| crystal | symmetry | theory | ω_p [eV] |
|---|---|---|---|
| Zn3Si | #221 | ML-r²SCAN | 9.9 |
| Al12V2Ru15Rh3W2 | #166 | ML-r²SCAN | 3.2 |
| SrRu2In9 | #191 | ML-r²SCAN | 2.9 |
| P2PdRu3Pt3 | #12 | ML-r²SCAN | 3.6 |
| ErCuGe | #62 | ML-r²SCAN | 2.2 |
| Zr2MnCa | #123 | ML-r²SCAN | 3.1 |
| Sn2AsSe | #141 | ML-r2SCAN+rVV10 | 5.3 |
| Fe2AlSi | #225 | ML-r²SCAN | 5.1 |
| ScCoPt2 | #123 | ML-r²SCAN | 4.2 |
| La2Pd2Sn | #12 | ML-r²SCAN | 2.1 |
| MnPdSi | #189 | ML-r²SCAN | 3.6 |
| Ti4Bi2S | #139 | ML-r2SCAN+rVV10 | 2.0 |
| MoFeRhPt | P4mm | ML-r²SCAN | 4.8 |
| AcPdSi | #59 | ML-r²SCAN | 2.8 |
| FeNiGe4 | #140 | ML-r²SCAN | 2.7 |
| Hf2AlCo3 | #166 | ML-r²SCAN | 3.4 |